Estimated by a model fitted to DFT

{"compound": "tetragonal GeO2(101) covered by trigonal HfTe2(0001)", "method": "surrogate r2SCAN+rVV10", "remark": "this method failed a lab check: work of separation", "work of interfacial separation [J/m²]": 0.32}
{"compound": "CuPd(110)/TiAl-terminated antiperovskite-structured Ti3AlN(001) interface", "method": "surrogate r2SCAN+rVV10", "remark": "this method has passed no lab check, and failed one on pairs that react", "work of separation (WoS) [J/m²]": 3.81}
{"compound": "cubic Ca(111) covered by cubic Fe3O4(111)", "method": "surrogate r2SCAN+rVV10", "work of interfacial separation [J/m²]": 2.91}
{"compound": "orthorhombic Sr2Si(100) covered by cubic LaH2(111)", "method": "surrogate r2SCAN+rVV10", "remark": "this method failed a lab check: work of separation", "work of interfacial separation [J/m²]": 0.67}
{"compound": "cubic Mo3Ga(100) covered by fcc Pt(100)", "method": "surrogate r2SCAN+rVV10", "work of interfacial separation [J/m²]": 5.67}
{"compound": "cubic Ge(111) covered by trigonal Ag2F(10-10)", "method": "surrogate r2SCAN+rVV10", "remark": "this method failed a lab check: work of separation", "work of interfacial separation [J/m²]": 1.65}
{"compound": "tetragonal BaO2(110) covered by tetragonal WSi2(101)", "method": "surrogate r2SCAN+rVV10", "remark": "this method failed a lab check: work of separation", "work of interfacial separation [J/m²]": 3.03}
{"compound": "perovskite LaRhO3(100) covered by cubic CoSi2(110)", "method": "surrogate r2SCAN+rVV10", "remark": "this method failed a lab check: work of separation", "work of interfacial separation [J/m²]": 3.78}
{"compound": "Pm-3m CuAu3(111) on Im-3m Li(100)", "method": "surrogate r2SCAN+rVV10", "work of interfacial separation [J/m²]": 2.47}
{"compound": "bcc V(100) covered by cubic Ir(110)", "method": "surrogate r2SCAN+rVV10", "work of interfacial separation [J/m²]": 6.29}
{"compound": "cubic Si(110) covered by cubic ZrOS(110)", "method": "surrogate r2SCAN+rVV10", "work of interfacial separation [J/m²]": 1.56}
{"compound": "orthorhombic Ta5B6(010) covered by cubic RhSi(110)", "method": "surrogate r2SCAN+rVV10", "work of interfacial separation [J/m²]": 3.93}
{"compound": "Pm-3m MgAg(100) on Im-3m Mo(110)", "method": "surrogate r2SCAN+rVV10", "work of interfacial separation [J/m²]": 2.75}
{"compound": "ilmenite-type CaSnO3(0001) covered by L10 NbIr(101)", "method": "surrogate r2SCAN+rVV10", "remark": "this method failed a lab check: work of separation", "work of interfacial separation [J/m²]": 1.57}
{"compound": "P6/mmm YB2(11-20) on Pnma Bi2S3(100)", "method": "surrogate r2SCAN+rVV10", "remark": "this method failed a lab check: work of separation", "work of interfacial separation [J/m²]": 2.26}
{"compound": "hexagonal YB2(10-10) covered by rock-salt InTe(111)", "method": "surrogate r2SCAN+rVV10", "work of interfacial separation [J/m²]": 2.1}
{"compound": "trigonal MgCl2(0001) covered by cubic Rb2TeCl6(111)", "method": "surrogate r2SCAN+rVV10", "work of interfacial separation [J/m²]": 0.19}
{"compound": "P6/mmm VB2(10-12) on I-42d AgGaS2(101)", "method": "surrogate r2SCAN+rVV10", "remark": "this method failed a lab check: work of separation", "work of interfacial separation [J/m²]": 2.38}
{"compound": "FeB-type ZrGe(001) covered by cubic Mo3Si(111)", "method": "surrogate r2SCAN+rVV10", "work of interfacial separation [J/m²]": 3.52}
{"compound": "rock-salt KH(100) covered by tetragonal Cu2HgSiTe4(001)", "method": "surrogate r2SCAN+rVV10", "work of interfacial separation [J/m²]": 0.56}
{"compound": "orthorhombic Bi2S3(100) covered by orthorhombic Li2PdO2(001)", "method": "surrogate r2SCAN+rVV10", "work of interfacial separation [J/m²]": 0.42}
{"compound": "monoclinic Sr2Ru3O10(100) covered by tetragonal MoSi2(001)", "method": "surrogate r2SCAN+rVV10", "work of interfacial separation [J/m²]": 2.56}
{"compound": "hexagonal GaN(11-20) covered by spinel MgIn2S4(100)", "method": "surrogate r2SCAN+rVV10", "work of interfacial separation [J/m²]": 0.89}
{"compound": "C15 PrMg2(110) covered by cubic RuAl(110)", "method": "surrogate r2SCAN+rVV10", "work of interfacial separation [J/m²]": 3.3}